# Output of a DFT surrogate (not calculations)

ML-r2SCAN+rVV10 with HSE06 band edges gives Pd(001)/BeO(10−10) an electron Schottky barrier of 5.83 eV. ML-r2SCAN+rVV10 with HSE06 band edges gives Mg(0001)/corundum-type In2O3(0001) an electron Schottky barrier of -0.74 eV.